Estimated by a model fitted to DFT

{"formula": "γ-Ni(100)/K2NiF4-type Ba2ZrS4(101) junction", "xc": "estimated r²SCAN+rVV10", "remark": "this method failed a lab check: work of separation", "work of separation W_sep [J m⁻²]": 1.38}
{"formula": "cubic NdB6(111)/B2 SmRh(111) junction", "xc": "estimated r²SCAN+rVV10", "work of separation W_sep [J m⁻²]": 2.72}
{"formula": "face-centered cubic Pd(111)/cubic Na2S(111) junction", "xc": "estimated r²SCAN+rVV10", "remark": "this method failed a lab check: work of separation", "work of separation W_sep [J m⁻²]": 0.77}
{"formula": "Fm-3m PaAs(100) on Fd-3m SrPd2(111)", "xc": "estimated r²SCAN+rVV10", "work of separation W_sep [J m⁻²]": 1.79}
{"formula": "R-3c InF3(10-14) on P2/c ScTaO4(110)", "xc": "estimated r²SCAN+rVV10", "work of separation W_sep [J m⁻²]": 2.32}
{"formula": "P42/n Zr3Ge(100) on Fm-3m ScAs(100)", "xc": "estimated r²SCAN+rVV10", "work of separation W_sep [J m⁻²]": 2.18}
{"formula": "orthorhombic LaRh(010)/CsCl-type TiRe(110) junction", "xc": "estimated r²SCAN+rVV10", "work of separation W_sep [J m⁻²]": 2.83}
{"formula": "cubic Co2MnSi(110)/body-centered cubic Li(110) junction", "xc": "estimated r²SCAN+rVV10", "work of separation W_sep [J m⁻²]": 2.1}
{"formula": "I4/mcm CuAl2(101) on P63/mmc VP(10-10)", "xc": "estimated r²SCAN+rVV10", "work of separation W_sep [J m⁻²]": 2.12}
{"formula": "cubic Ge(100)/cubic AlP(110) junction", "xc": "estimated r²SCAN+rVV10", "work of separation W_sep [J m⁻²]": 1.39}
{"formula": "C2/c SrAl4O7(001) on I-42d AgInTe2(110)", "xc": "estimated r²SCAN+rVV10", "work of separation W_sep [J m⁻²]": 0.95}
{"formula": "cubic NiAl(110)/α-GaF3(10-14) junction", "xc": "estimated r²SCAN+rVV10", "remark": "this method failed a lab check: work of separation", "work of separation W_sep [J m⁻²]": 1.5}
{"formula": "MgCu2-type YPt2(111)/hexagonal MoS2(0001) junction", "xc": "estimated r²SCAN+rVV10", "remark": "this method failed a lab check: work of separation", "work of separation W_sep [J m⁻²]": 1.5}
{"formula": "orthorhombic TiSi(210)/cubic K2PtCl6(100) junction", "xc": "estimated r²SCAN+rVV10", "remark": "this method failed a lab check: work of separation", "work of separation W_sep [J m⁻²]": 0.5}
{"formula": "hexagonal Nb3Se4(10-10)/cubic ThO2(111) junction", "xc": "estimated r²SCAN+rVV10", "remark": "this method failed a lab check: work of separation", "work of separation W_sep [J m⁻²]": 0.99}
{"formula": "hexagonal Be(0001)/A-Nd2O3(0001) junction", "xc": "estimated r²SCAN+rVV10", "remark": "this method failed a lab check: work of separation", "work of separation W_sep [J m⁻²]": 1.41}